Learned estimates of DFT results (not first-principles results):

AuTeCl [P2$_{1}$/c, monoclinic] by ML-r2SCAN+rVV10 shifted to the HSE06 gap -> direct optical absorption onset E$_{onset}$ at 10 μm⁻¹ 1.85 eV
SiAg3Sb3O9 [P42nm] by ML-r2SCAN shifted to the HSE06 gap -> direct optical absorption onset E$_{onset}$ at 10 μm⁻¹ 3.46 eV
CsNiPdF$_{6}$ [C2, monoclinic] by ML-r2SCAN+U shifted to the HSE06 gap -> direct optical absorption onset E$_{onset}$ at 10 μm⁻¹ 4.32 eV
LiAcTiO4 [P4/nmm] by ML-r2SCAN shifted to the HSE06 gap -> direct optical absorption onset E$_{onset}$ at 10 μm⁻¹ 5.15 eV
Cs$_{3}$ZnGeF$_{9}$ [Pnma, orthorhombic] by ML-r2SCAN shifted to the HSE06 gap -> direct optical absorption onset E$_{onset}$ at 10 μm⁻¹ 9.11 eV
NaF$_{3}$ [P$\bar{3}$c1, trigonal] by ML-r2SCAN shifted to the HSE06 gap -> direct optical absorption onset E$_{onset}$ at 10 μm⁻¹ 4.34 eV
NaNbIrAl [F$\bar{4}$3m, cubic] by ML-r2SCAN shifted to the HSE06 gap -> direct optical absorption onset E$_{onset}$ at 10 μm⁻¹ 1.72 eV
K4RbLiAg2Se4 [Ibam] by ML-r2SCAN shifted to the HSE06 gap -> direct optical absorption onset E$_{onset}$ at 10 μm⁻¹ 3.40 eV